Machine-learning estimates, not calculations

{"formula": "MgB₂ (101̄1) with a Pt₃Sn (111) overlayer", "xc": "surrogate r2SCAN+rVV10", "remark": "this method has passed no lab check, and failed one on pairs that react", "interfacial cleavage energy [J/m2]": 2.9}
{"formula": "YP (100) deposited on Dy (101̄0)", "xc": "surrogate r2SCAN+rVV10", "work of separation (WoS) [J/m2]": 1.6}
{"formula": "Li₂CO₃ (001) with a TiN (001) overlayer", "xc": "surrogate r2SCAN+rVV10", "remark": "this method failed a lab check: a work of adhesion's change between two substrates", "interfacial cleavage energy [J/m2]": 0.5}
{"formula": "Na₃OCl (100) deposited on WSe₂ (0001)", "xc": "surrogate r2SCAN+rVV10", "work of separation (WoS) [J/m2]": 0.4}
{"formula": "TiSi₂ (010) (Cmcm) deposited on InAs (110)", "xc": "surrogate r2SCAN+rVV10", "remark": "this method failed a lab check: work of separation", "work of separation (WoS) [J/m2]": 1.6}
{"formula": "MoB (112) with a Ti (0001) overlayer", "xc": "surrogate r2SCAN+rVV10", "remark": "this method has passed no lab check, and failed one on pairs that react", "interfacial cleavage energy [J/m2]": 5.1}
{"formula": "P-31m Ta2N(0001) on Fm-3m SnTe(100)", "xc": "surrogate r2SCAN+rVV10", "remark": "this method failed a lab check: work of separation", "work of separation (WoS) [J/m2]": 2.7}
{"formula": "Nb₃Te₄ (101̄0) deposited on Ba₃GeO (010)", "xc": "surrogate r2SCAN+rVV10", "remark": "this method failed a lab check: work of separation", "work of separation (WoS) [J/m2]": 1}
{"formula": "Ba(110) on NaF(110) (rock salt structure)", "xc": "surrogate r2SCAN+rVV10", "remark": "this method failed a lab check: a work of adhesion's change between two substrates", "interfacial cleavage energy [J/m2]": 0.5}
{"formula": "P63/mmc Co(0001) on I41/amd YSi2(001)", "xc": "surrogate r2SCAN+rVV10", "work of separation (WoS) [J/m2]": 3.3}
{"formula": "Au (111) deposited on YCo₅ (101̄0)", "xc": "surrogate r2SCAN+rVV10", "work of separation (WoS) [J/m2]": 2.9}
{"formula": "Fm-3m ZrB12(110) on Fm-3m Co2MnSn(110)", "xc": "surrogate r2SCAN+rVV10", "work of separation (WoS) [J/m2]": 3.7}
{"formula": "Fm-3m VH2(110) on Pm-3n W(100)", "xc": "surrogate r2SCAN+rVV10", "work of separation (WoS) [J/m2]": 4.3}
{"formula": "GeSe (100) deposited on AlSb (111)B", "xc": "surrogate r2SCAN+rVV10", "work of separation (WoS) [J/m2]": 0.7}
{"formula": "TiAl₃ (001) deposited on TiC (100)", "xc": "surrogate r2SCAN+rVV10", "work of separation (WoS) [J/m2]": 2.9}
{"formula": "PtGe (011) deposited on hexagonal NbN (101̄0)", "xc": "surrogate r2SCAN+rVV10", "work of separation (WoS) [J/m2]": 1.3}
{"formula": "Ccce AuSn4(010) on Pm-3m ScPd3(100)", "xc": "surrogate r2SCAN+rVV10", "work of separation (WoS) [J/m2]": 2.7}
{"formula": "β-Co (100) deposited on LaSb (100)", "xc": "surrogate r2SCAN+rVV10", "work of separation (WoS) [J/m2]": 2.2}
{"formula": "Pm-3m ScAl3(110) on I4/mcm CuAl2(211)", "xc": "surrogate r2SCAN+rVV10", "work of separation (WoS) [J/m2]": 2.5}
{"formula": "IrAs₃ (110) deposited on RbCaF₃ (110)", "xc": "surrogate r2SCAN+rVV10", "work of separation (WoS) [J/m2]": 0.6}
{"formula": "ZnTe (111)A deposited on Bi₂Te₃ (0001)", "xc": "surrogate r2SCAN+rVV10", "work of separation (WoS) [J/m2]": 0.4}
{"formula": "PdCoO₂ (011̄2) deposited on RbCl (110)", "xc": "surrogate r2SCAN+rVV10", "remark": "this method failed a lab check: work of separation", "work of separation (WoS) [J/m2]": 0.5}
{"formula": "Y₃Ge₄ (001) deposited on TlInTe₂ (100)", "xc": "surrogate r2SCAN+rVV10", "remark": "this method failed a lab check: work of separation", "work of separation (WoS) [J/m2]": 0.9}
{"formula": "Al (100) deposited on Pd₃B (001)", "xc": "surrogate r2SCAN+rVV10", "work of separation (WoS) [J/m2]": 3.3}